compound & symmetry & case & functional & remark & result \\
\hline
Nb$_5$Fe$_9$Co$_6$Ni$_6$W & Cmmm, No. 65 & - & ML-DFT-r2SCAN & - & wavelength (dip in reflectance) 482 nm \\
Ag$_2$Mg$_2$TeO$_6$ & C2/m, No. 12 & - & ML-DFT-r2SCAN & - & r2SCAN gap without the coupling 1.67 eV \\
Co$_2$As$_3$Pd & P2$_1$/m, No. 11 & - & ML-DFT-r2SCAN & - & formation energy with spin-orbit coupling -0.22 eV/atom \\
Pd$_5$Ga$_3$Si$_2$ & Cmcm, No. 63 & - & ML-DFT-r2SCAN & - & lowest plasma frequency 3.68 eV \\
Fm-3m RbH(110) on Pmn21 Te2SO7(010) & - & - & ML-r2SCAN+rVV10 with HSE06 band edges & - & conduction offset (film less substrate) 2.93 eV \\
ordered CuSn$_{0.5}$Si$_{0.5}$Te$_{0.5}$Se$_{1.5}$ & Cm, No. 8 & - & ML-DFT-r2SCAN & - & hole polaron mass 0.51 m_e \\
SrY$_3$BiB$_2$O$_{10}$ & P2$_1$/c, No. 14 & - & ML-r2SCAN+rVV10 & - & minimum lattice thermal conductivity 1.28 W/(m K) \\
Mg$_2$Ba$_3$Zn & R-3m, No. 166 & - & ML-DFT-r2SCAN & - & net moment 0.003 μB/atom \\
NbRh$_5$La$_6$ & Immm, No. 71 & - & ML-DFT-r2SCAN & - & highest plasma frequency 3.18 eV \\
ZrLaF$_6$ & C2/m, No. 12 & - & ML-r2SCAN+U shifted to the HSE06 gap & - & birefringence at long wavelengths 0.142 \\
ScInVCl$_6$ & P-31c, No. 163 & - & ML-r2SCAN+U+rVV10 & - & distance to the next valence band of its spin 0.005 eV \\
W$_2$S$_3$ & P2$_1$/m, No. 11 & - & ML-DFT-r2SCAN & - & rms Fermi velocity 3.65 ×10⁵ m/s \\
Ni3Pt13Cu2 & Cmmm & - & ML-DFT-r2SCAN & - & resistivity times mean free path 10.1 ×10⁻¹⁶ Ω m² \\
Sc$_8$NiRhAu$_2$ & Amm2, No. 38 & - & ML-DFT-r2SCAN & - & reflectance (633 nm) 52.1 % \\
Y$_2$Rh$_3$Na & R-3m, No. 166 & - & ML-DFT-r2SCAN & - & interband ε2 (1 eV) 40.1 \\
monoclinic EuSb2F12 & C2, #5 & - & ML-r2SCAN+rVV10 & - & highest plasma frequency 0.46 eV \\
HfNb(AsO$_4$)$_3$ & Cc, No. 9 & - & ML-r2SCAN+SOC & - & conduction spin splitting 2.6 meV \\
Pm-3m TmAu(110) on Ia-3 Gd2O3(110) & - & - & ML-r2SCAN+rVV10 with HSE06 band edges & this method failed a lab check; 4f levels left out & hole barrier 4.48 eV \\
La5Cu5Mg2 & R32 & - & ML-DFT-r2SCAN & - & interband ε2 (5 eV) 5.46 \\
rock-salt CeO & - & - & ML-r2SCAN+U & - & interband ε2 (5 eV) 2.44 \\
lapieite (CuNiSbS$_3$) & - & carbon atom occupying an antimony lattice site & ML-r2SCAN with HSE06 band edges & further charges may be stable & transition level below conduction band (0/-1) 0.96 eV \\
HfIrSiTe$_6$ & P312, No. 149 & - & ML-r2SCAN+rVV10 & - & resistivity times mean free path along worst axis 82 ×10⁻¹⁶ Ω m² \\
cubic K$_2$SiF$_6$(111) covered by tetragonal AlInAs$_2$(001) [zincblende (100)] & - & - & ML-r2SCAN+rVV10 & - & shortest distance across 2.79 Å \\
Al3HfN4 & Pm-3m & - & ML-DFT-r2SCAN & - & net moment 0.000 μB/atom \\